Surrogate-model predictions for real and hypothetical materials (not simulated directly):

Rb3Ba5Ni4Ir4O24 (11-22) (space group P-6m2) by ML-r2SCAN meta-GGA → work function 4.47 eV
Zr5GaY3 (0001) (space group P63/mcm) by ML-DFT (PBEsol) → work function 3.41 eV
Mo3Zr (118) (space group P4/nmm) by ML-r2SCAN meta-GGA → work function 3.85 eV
ordered TiGe0.25Si1.75 (011) (space group P-1) by ML-r2SCAN meta-GGA → work function 4.58 eV
Rh2Ir (space group P63/mmc), (10-11) surface by ML-r2SCAN meta-GGA → work function 5.06 eV
Lu3ThGaPd3 (space group P1), (100) surface by ML-r2SCAN meta-GGA → work function 3.43 eV
Dy3Ni4Ru6Pt2 (101) (space group P2/c) by ML-r2SCAN meta-GGA → work function 3.89 eV
Ba3TlN (space group C2/m), (112) surface by ML-r2SCAN meta-GGA → work function 2.42 eV